Estimated by a model fitted to DFT

compound  method  remark  W_sep [J/m^2]
film of hexagonal Co(0001) on MoSi2(110)  ML-predicted r2SCAN+rVV10  -  4.22
I4/mmm Ca4As2O(001) on F-43m CdSe(110)  ML-predicted r2SCAN+rVV10  -  0.55
film of TeO3(0001) on Se(10-10)  ML-predicted r2SCAN+rVV10  -  1.55
Ru(0001) on Si2N2O(010) (sinoite structure)  ML-predicted r2SCAN+rVV10  this method failed its lab check  2.55
film of RuO2(100) on LaPt2(110)  ML-predicted r2SCAN+rVV10  -  3.62
film of LaFeO3(100) on Si(100)  ML-predicted r2SCAN+rVV10  -  2.13
film of Pt(111) on GeSe(100)  ML-predicted r2SCAN+rVV10  this method failed a lab check: work of separation  1.81
film of CoPt(100) on AuZn(110)  ML-predicted r2SCAN+rVV10  -  3.33